Values estimated by a neural network for real and hypothetical materials.

TaRh3 on an InGaP2(001) substrate was studied in ML-DFT (r2SCAN), where its interfacial energy per unit area (γ_int) equals 0.14 J m⁻². Y on an AlP(001) substrate was studied in ML-DFT (r2SCAN), where its interfacial energy per unit area (γ_int) equals -2.01 J m⁻². Ta5Si3 on diamond(110) was studied in ML-DFT (r2SCAN), where its interfacial energy per unit area (γ_int) equals 4.12 J m⁻². Within ML-DFT (r2SCAN), ScPd3 on a diamond(111) substrate is found to have an interfacial energy per unit area (γ_int) of 3.53 J m⁻².